crystal & symmetry & functional & result \\
\hline
ZrNi2Ga on ZnO(0001) & - & ML-r2SCAN & interfacial energy σ -2.09 J/m^2 \\
Y$_{3}$As$_{2}$Ge & P-3m1, no. 164 & ML-r2SCAN+rVV10 & shear modulus of elasticity 44.7 GPa \\